Learned estimates of DFT results for materials that may not exist (not first-principles results)

| Compound | Theory | Remark | W_sep [J/m^2] |
|---|---|---|---|
| tetragonal SrWO4(112) on orthorhombic Sr3SiO(010) | ML-r²SCAN+rVV10 | this method failed a lab check | 1.09 |
| cubic SnF3(111) on trigonal Sm2O2Se(01-11) | ML-r²SCAN+rVV10 | this method failed a lab check | 0.77 |
| tetragonal TaRu(111) on orthorhombic InBr(010) | ML-r²SCAN+rVV10 | this method failed a lab check | 1.76 |
| orthorhombic SnWO4(100) on tetragonal CuGaS2(101) | ML-r²SCAN+rVV10 | this method failed a lab check | 0.54 |
| orthorhombic Co2Si(001) on monoclinic Ba2ZnO3(001) | ML-r²SCAN+rVV10 | this method failed a lab check | 1.50 |
| orthorhombic Na2S5(110) on cubic SrF2(110) | ML-r²SCAN+rVV10 | this method failed a lab check | 0.36 |
| hexagonal MoTe2(0001) on hexagonal ScB2(11-20) | ML-r²SCAN+rVV10 | this method failed a lab check | 0.87 |
| tetragonal IrO2(100) on cubic ZnAl2O4(100), coincidence cell 3 | ML-r²SCAN+rVV10 | this method failed a lab check | 3.33 |
| cubic MgO(100) on rhombohedral MgPdF6(0001) | ML-r²SCAN+rVV10 | this method failed a lab check | 0.95 |
| orthorhombic Ge2ON2(100) on CoTi(110) [Pm-3m] | ML-r²SCAN+rVV10 | this method failed a lab check | 4.10 |
| rhombohedral InSe(0001) on hexagonal AlN(0001)A | ML-r²SCAN+rVV10 | this method failed a lab check | 0.91 |
| I-42m Cu2ZnSiTe4(001) on P212121 BaSiO3(001) | ML-r²SCAN+rVV10 | this method failed a lab check | 0.58 |